At the ML-r²SCAN+rVV10 level, (ZnO)₀.₈₃(Sc₂O₃)₀.₀₆₄(WO₃)₀.₁₀₆ glass (remark: a learned potential made the glass) shows an energy of formation of -1.97 eV per atom. According to ML-r²SCAN+rVV10, Te₃₅Se₆₅ glass (at.%) (remark: a learned potential made the glass) has an energy of formation of 0.09 eV per atom. At the ML-r²SCAN+rVV10 level, amorphous Sb49Zn29Sn22 oxide (remark: a learned potential made the glass) shows an energy of formation of -1.61 eV per atom. According to ML-r²SCAN+rVV10, Ga₇Si₃₂Te₆S₅₅ glass (at.%) (remark: a learned potential made the glass) has an energy of formation of -0.53 eV per atom. According to ML-r²SCAN+rVV10, La₃₂Te₆₈ glass (at.%) (remark: a learned potential made the glass) has an energy of formation of -1.12 eV per atom. According to ML-r²SCAN+rVV10, amorphous Te81Ge19 oxide (remark: a learned potential made the glass) has an energy of formation of -1.21 eV per atom. According to ML-r²SCAN+rVV10, amorphous Si49La46B5 oxide (remark: a learned potential made the glass) has an energy of formation of -3.38 eV per atom. At the ML-r²SCAN+rVV10 level, Sb₂₁Te₇Se₇₂ glass (at.%) (remark: a learned potential made the glass) shows an energy of formation of -0.03 eV per atom. According to ML-r²SCAN+rVV10, amorphous Ge44Sb29Se27 (remark: a learned potential made the glass) has an energy of formation of 0.02 eV per atom. According to ML-r²SCAN+rVV10, (SiO₂)₀.₆₈(TiO₂)₀.₃₂ glass (remark: a learned potential made the glass) has an energy of formation of -3.04 eV per atom. At the ML-r²SCAN+rVV10 level, amorphous Mo95Zr5 oxide (remark: a learned potential made the glass) shows an energy of formation of -2.29 eV per atom. According to ML-r²SCAN+rVV10, (ZnO)₀.₆₉₃(Al₂O₃)₀.₃₀₇ glass (remark: a learned potential made the glass) has an energy of formation of -2.42 eV per atom. At the ML-r²SCAN+rVV10 level, Si₅₁N₃₅C₁₄ glass (density 2.938 g/cm³) (remark: a learned potential made the glass) shows an energy of formation of -0.55 eV per atom. According to ML-r²SCAN+rVV10, (HfO₂)₀.₅₀₈(TiO₂)₀.₃₈₇(Ta₂O₅)₀.₁₀₅ glass (remark: a learned potential made the glass) has an energy of formation of -3.43 eV per atom. At the ML-r²SCAN+rVV10 level, (ZrO₂)₀.₇₈₈(La₂O₃)₀.₁₅₈(Bi₂O₃)₀.₀₅₅ glass (remark: a learned potential made the glass) shows an energy of formation of -3.52 eV per atom. At the ML-r²SCAN+rVV10 level, amorphous Al41Hf36Zr23 oxynitride with 41% N (remark: a learned potential made the glass) shows an energy of formation of -2.66 eV per atom. According to ML-r²SCAN+rVV10, Ge₅₆Sb₂₃Se₂₁ glass (at.%) (remark: a learned potential made the glass) has an energy of formation of 0.06 eV per atom. According to ML-r²SCAN+rVV10, (B₂O₃)₀.₃₁₃(SiO₂)₀.₅₇₁(Al₂O₃)₀.₀₄₈(ZnO)₀.₀₆₈ glass (remark: a learned potential made the glass) has an energy of formation of -2.73 eV per atom. At the ML-r²SCAN+rVV10 level, amorphous Hf51Ti34Si15 oxide (remark: a learned potential made the glass) shows an energy of formation of -3.46 eV per atom. According to ML-r²SCAN+rVV10, (Al₂O₃)₀.₅₂(La₂O₃)₀.₃₉(K₂O)₀.₀₉ glass (remark: a learned potential made the glass) has an energy of formation of -3.40 eV per atom. According to ML-r²SCAN+rVV10, (HfO₂)₀.₅₄(Ta₂O₅)₀.₂₄₁(Al₂O₃)₀.₂₁₉ glass (remark: a learned potential made the glass) has an energy of formation of -3.33 eV per atom. At the ML-r²SCAN+rVV10 level, Ge₂₈As₃₈Se₃₄ glass (at.%) (remark: a learned potential made the glass) shows an energy of formation of -0.03 eV per atom. According to ML-r²SCAN+rVV10, (ZrO₂)₀.₈₂₄(Nb₂O₅)₀.₁₇₆ glass (remark: a learned potential made the glass) has an energy of formation of -3.40 eV per atom. According to ML-r²SCAN+rVV10, (Y₂O₃)₀.₅₇(In₂O₃)₀.₂₂(Ta₂O₅)₀.₁₄(Ga₂O₃)₀.₀₇ glass (remark: a learned potential made the glass) has an energy of formation of -3.19 eV per atom.